Neither calculated nor measured, every value below is a machine-learned model's estimate of what the named method would find. Some random noise has been added.

Evaluating the E_bind for neutral defects (isolated defects minus complex) for the (Pt_Si–F_Si) defect complex in diamond cubic Si (Fd-3m) with estimated HSE06 gives about 2.2 eV.
The estimated HSE06 data give the attachment energy (one extra neutral interstitial joining a neutral cluster, positive if bound) for silicon (Si) containing one Zr atom in an interstitial position attached to a dopant-vacancy complex of composition Sb4V as 1.46 eV.
For reference, the estimated HSE06 Eb for neutral defects (> 0 is attractive) for cobalt on a lattice site complexed with zinc on a lattice site in Ge is 0.3 eV.
For the binding energy (positive if they attract) (between neutral defects) of Al at a substitutional site adjacent to La at a substitutional site (AlGe–LaGe) in α-germanium, estimated HSE06 yields 0.8 eV.
Turning to the yttrium-ruthenium pair (Y_Ge–Ru_Ge) in diamond-cubic Ge (No. 227), the estimated HSE06 E_bind (neutral pair from neutral constituents, energy released on pairing) amounts to about 1.6 eV.
Estimated binding energy (positive if they attract) (between neutral defects) for the C-Mn pair (C$_\text{Si}$–Mn$_\text{i}$) in diamond cubic elemental silicon (Fd$\bar{3}$m, no. 227) (estimated HSE06): 0.4 eV.
For Ba on Ge's site next to P on Si's site in zinc-blende SiGe (F-43m, an ordered alloy), the estimated HSE06 E_bind (positive if bound) for neutral pair from neutral constituents is about 2.2 eV.
The binding energy (positive if they attract) (between neutral defects) obtained with estimated HSE06 for vanadium at a substitutional site paired with boron at a substitutional site in diamond-cubic Ge is about 1.1 eV.
Applied to a complex of substitutional cadmium and substitutional indium in diamond-cubic Ge (Fd3̄m), estimated HSE06 gives the binding energy of the complex (neutral pair from neutral constituents, positive if bound) as about 0.4 eV.
Estimated association energy (neutral defects, positive means attraction) for a gallium-for-germanium substitution adjacent to interstitial nickel in zinc-blende Si₀.₅Ge₀.₅ (F4̄3m, atomically ordered alloy) (estimated HSE06): 0.98 eV.
When the tungsten-indium pair (WGe–InGe) in zinc blende SiGe (compositionally ordered alloy) is treated with estimated HSE06, the association energy (positive if bound) for neutral pair from neutral constituents is 0.3 eV.
We report the estimated HSE06 complex binding energy (positive = bound) for neutral pair from neutral constituents for Ba_Si–Al_Si in zinc-blende SiGe (alloy in an ordered configuration) as 0.7 eV.
The short answer is that the estimated HSE06 binding energy (neutral pair from neutral constituents, isolated defects minus complex) for B on Ge's site next to interstitial Ag in zinc-blende SiGe (F-43m, an ordered alloy) is 0.8 eV.
